Within ML-RPBE, a (100)-oriented surface of CaPtSi (Pnma, orthorhombic) is found to have an adsorption energy of H by RPBE of -0.31 eV.
the orthorhombic Sr₂Sn(001)/rhombohedral YOF(0001) interface was studied in ML-r2SCAN+rVV10 with HSE06 band edges, where its valence offset (film less substrate) equals 5.51 eV.
Within ML-r2SCAN+rVV10, Ag₁₆Ga₈B₈SeS₃₁ (P1, triclinic) is found to have a predicted band gap of 2.06 eV.
Within ML-r2SCAN, SrSi₇N₁₀ (P2/m, monoclinic) is found to have a mean electron mass of 0.65 electron masses.
Nb₀.₄₈Ba₀.₂₆Zr₀.₂₁Si₀.₀₅O₁.₉₈ glass was studied in ML-r2SCAN (remark: a learned potential made the glass), where its static dielectric constant equals 17.7.
Within ML-r2SCAN+rVV10, a (0001)-oriented surface of MgTa₈Al₇Cu₇As (P3̄m1, trigonal) is found to have a work function of 4.05 eV.
Within an ML model of a dielectric-dependent hybrid + spin-orbit coupling, the NaNb₀.₅Sb₀.₅O₃/KTaO₃ heterojunction, (001) orientation, at the in-plane lattice constant of SrHfO₃ (remark: this method failed a lab check) is found to have a hole barrier from the first layer into the second of -0.17 eV.
Te₀.₇₈S₀.₁₄As₀.₀₈ glass was studied in ML-r2SCAN with HSE06's shift (remark: a learned potential made the glass; this method failed a lab check), where its predicted Tauc gap equals 0.55 eV.
Tl₂SnTe₃ (Pnma, orthorhombic) was studied in ML-r2SCAN, where its hole mass equals 0.53 m_e.
A (110)-oriented surface of NaPtIrO₄ (Imma, orthorhombic) was studied in ML-r2SCAN, where its ionization potential equals 4.38 eV.
A (021)-oriented surface of BiZn₁₆Al₁₅Se₁₆S₁₆ (C2, monoclinic) was studied in ML-r2SCAN, where its surface energy equals 0.58 J/m².
Within ML-r2SCAN+rVV10, Ge₀.₃₃P₀.₂₅S₀.₂₃Te₀.₁₉ glass (remark: a learned potential made the glass) is found to have a formation energy of 0.00 eV/atom.
Within ML-PBEsol, Y₃Bi₂O (Immm, orthorhombic) is found to have a resistivity at 300 K of 47 μΩ cm.
The Al–Hf antisite pair in Hf₆Al₃Cu₇Ni₃ (I4̄, tetragonal) (charge: 0) was studied in ML-r2SCAN, where its energy to exchange two nearby atoms equals 1.21 eV.
amorphous Ge57S43 was studied in ML-r2SCAN (remark: a learned potential made the glass), where its static dielectric constant equals 19.8.
Rh2Sb (Fm-3m) was studied in ML-r2SCAN, where its shear modulus equals 61 GPa.